Crystal & Symmetry & Case & Functional & Result \\
\hline
Ce2FeIr3 & R-3m, no. 166 & (10-11) face & ML-BEEF-vdW, on RPBE's structures & adsorption energy ΔE_H calculated with the BEEF-vdW functional -0.63 eV \\
Sr6PN & C2/m, no. 12 & (20-1) face & ML-r2SCAN meta-GGA & H adsorption energy (r2SCAN) -0.90 eV \\
Ni3Pd5Te & P-3m1 & (0001) surface & ML-RPBE & energy of hydrogen adsorption with the revised Perdew–Burke–Ernzerhof (RPBE) functional -0.13 eV \\
CaAu2 & I4/mmm, no. 139 & (101) face & ML-r2SCAN meta-GGA & ΔE_OOH* (r2SCAN) 2.69 eV \\
SrAgGaAl2 & Imm2, no. 44 & (110) face & ML-r2SCAN meta-GGA & ΔE_NH3* (r2SCAN) -0.86 eV \\
Ba2Pd4PtBi3 & P-4m2 & (111) surface & ML-RPBE & CO adsorption energy using the revised PBE functional of Hammer, Hansen and Nørskov -1.29 eV \\
CdSnAs2 (cadmium tin arsenide) & I-42d, no. 122 & (103) face & an ML model of the study of adsorption in HSE06+D4 (starting from r2SCAN's structures) & ΔE_ads of S (HSE06-D4) -0.24 eV \\
Pt (platinum) & P-6m2, no. 187 & (20-23) face & an ML model of the study of adsorption in HSE06 (starting from r2SCAN's structures) & hydrogen adsorption energy calculated with the HSE06 hybrid functional -0.72 eV \\
La5Y7 & C2/m & (100) surface & an ML model of the study of adsorption in HSE06 (starting from r2SCAN's structures) & energy of adsorption of OH from the Heyd–Scuseria–Ernzerhof (HSE06) functional -2.52 eV \\
YTi2Co6Te4Pd6 & R-3, no. 148 & (21-34) face & ML-RPBE & energy of hydrogen adsorption with the revised Perdew–Burke–Ernzerhof (RPBE) functional -0.40 eV \\
Au10SnP3 & P-3m1, no. 164 & (0001) face & an ML model of the study of adsorption in HSE06 (starting from r2SCAN's structures) & energy of adsorption of CO from the Heyd–Scuseria–Ernzerhof (HSE06) functional -0.21 eV \\
ErNi2B2 & C2/c, no. 15 & (100) face & an ML model of the study of adsorption in HSE06 (starting from r2SCAN's structures) & oxygen adsorption energy calculated with the HSE06 hybrid functional -1.94 eV \\